Crystal & Symmetry & Case & Theory & Remark & Result \\
\hline
orthorhombic NaNH2 (sodium azanide) & Fddd, #70 & - & ML-HSE06 & - & ε_∞ 2.4 \\
Zr4Ag3In2 & R3m & - & ML-r2SCAN & - & bare plasma frequency ω_pl 2.3 eV \\
Sr2Cu4PtO6 & Cm & - & ML-r2SCAN & - & hole mass 4 m_e \\
half-Heusler DyNiSb & - & Sb-site Sn (Sn_Sb) & ML-HSE06 & further charges may be stable; 4f levels left out & (0/−1) charge transition level above the VBM 0.0 eV \\
Co3W2Ga3N10 & Cmcm & - & ML-HSE06 & - & predicted energy band gap 1.4 eV \\
1L-MoTe2 on a 1T-TaS2 electrode & - & - & ML-r2SCAN+rVV10 with HSE06 band edges & this method failed a lab check & electron Schottky barrier 1.2 eV \\
Sn3MnO8 & P3221 & - & ML-r2SCAN, averaged at 300 K, over all directions & - & average hole effective mass 12 m_e \\
rhombohedral Sb2Te3 (0001)/orthorhombic BaSiO3 (001) & - & - & ML-r2SCAN+rVV10 with HSE06 band edges & - & VBO (film relative to the substrate) 2.0 eV \\
junction between InAs0.375P0.5625Sb0.0625 and In0.0625Al0.9375As0.375Sb0.625 on In0.125Al0.875Sb(001) & - & - & ML-HSE06 + SOC & this method failed a lab check & CBO (second layer relative to the first layer) 0.9 eV \\
orthorhombic BaCuO2 (barium cuprate) & Cmcm, #63 & V_Ba migration, ion charge: 2, path: the easiest & ML-HSE06 on a learned potential's paths & - & activation energy for migration 1.3 eV \\
rhombohedral MnZn4Te4Se & R3m, #160 & - & ML-HSE06+D3 & - & predicted energy band gap 2.2 eV \\
orthorhombic W16Mo15Sb & Immm, #71 & - & ML-r2SCAN & - & bare plasma frequency ω_pl 4.9 eV \\
a-HfSiO4/Ga2AsP interface & - & - & ML-r2SCAN with hybrid band edges & a learned potential made the glass; this method failed a lab check & ΔE_c (barrier for electrons) 2.5 eV \\
amorphous Si51Mg27Lu22 oxide & - & - & ML-r2SCAN+rVV10 & a learned potential made the glass & formation energy -3.2 eV atom⁻¹ \\
cubic YMg & Pm-3m, #221 & (210) facet & ML-r2SCAN & - & WF 3.3 eV \\
tetragonal FeCuSb & P4/nmm, #129 & (101) facet & ML-r2SCAN & - & WF 4.5 eV \\